Properties predicted by machine learning (not simulated directly):

Task: estimate the ML-r2SCANh result for Tl₄ZrSn₂O₈ [#12].
Answer: electronic part of the relative permittivity (ε_el) 5.6